Ni23P6 in Fm-3m, #225 was studied in ML-PBEsol, where its intrinsic resistivity at 300 K equals 45.3 μΩ-cm. Within ML-r²SCAN, MgAu3 in Pmmn, #59 is found to have an intrinsic resistivity at 300 K of 5.9 μΩ-cm. ScU12Si7C8 in P-4m2 was studied in ML-r²SCAN, where its intrinsic resistivity at 300 K equals 143 μΩ-cm. PrScRu6Au4 in P-3m1, #164 was studied in ML-r²SCAN, where its intrinsic resistivity at 300 K equals 43.0 μΩ-cm. Within ML-r²SCAN, Ti3NiTa2O in Fd-3m, #227 is found to have an intrinsic resistivity at 300 K of 136 μΩ-cm. HfSc3N2 in Amm2, #38 was studied in ML-r²SCAN, where its intrinsic resistivity at 300 K equals 40.5 μΩ-cm. Within ML-PBEsol, NaHg2Ga2N2F in I4/mmm, #139 is found to have an intrinsic resistivity at 300 K of 18.1 μΩ-cm. Dy2NH2 in P-3m1 was studied in ML-PBEsol, where its intrinsic resistivity at 300 K equals 18.0 μΩ-cm.